Estimated by a model fitted to DFT

the cubic Ir₃Ge₇ (110)/orthorhombic tetraindium tritelluride (010) interface was studied in ML-r²SCAN+rVV10 (remark: this method failed a lab check: work of separation), where its interfacial work of separation equals 0.84 J/m2. I-4 Ni3P(100) on P21/c NdSe2(100) was studied in ML-r²SCAN+rVV10 (remark: this method failed a lab check: work of separation), where its interfacial work of separation equals 1.87 J/m2. P21/m Ta2Se3(10-1) on Fm-3m Ir2P(111) was studied in ML-r²SCAN+rVV10, where its interfacial work of separation equals 1.24 J/m2. Within ML-r²SCAN+rVV10, Pm-3m TiTc(111) on Pnma SnS(100) (remark: this method failed a lab check: work of separation) is found to have an interfacial work of separation of 2.89 J/m2. Within ML-r²SCAN+rVV10, the MgCu2-type ScNi₂ (110)/monoclinic arsenic triselenide (010) interface (remark: this method failed a lab check: work of separation) is found to have an interfacial work of separation of 2.48 J/m2. the hexagonal zirconium diboride (0001)/rhombohedral lanthanum aluminate (0001) interface was studied in ML-r²SCAN+rVV10 (remark: this method failed a lab check: work of separation), where its interfacial work of separation equals 1.69 J/m2. the tetragonal tungsten disilicide (110)/hexagonal Hf₅Ge₃ (101̄1) interface was studied in ML-r²SCAN+rVV10, where its interfacial work of separation equals 3.46 J/m2.